# A fitted model's guesses for real and hypothetical materials (not first-principles results)

ML-HSE06 predicts that a-Si₀.₆₄Sc₀.₁₄Ti₀.₁₁Al₀.₁₁O₁.₈₇₅ (remark: a learned potential made the glass) has a predicted gap with tail states of 4.77 eV.

ML-r²SCAN+rVV10 gives a-Sn₀.₇₁Ga₀.₂₁Si₀.₀₈O₁.₈₉₅ (remark: a learned potential made the glass) a density of 6.04 g/cm³.

ML-r²SCAN+U and HSE06 gives Rb₄Ag₂Fe₂O₅ [C2/m, No. 12] an electronic permittivity of 3.48.

ML-r²SCAN+rVV10 predicts that a BaWO₄(001)/Nd₂O₂S(0001) junction (remark: this method failed a lab check) has a work of separation of 1.06 J/m².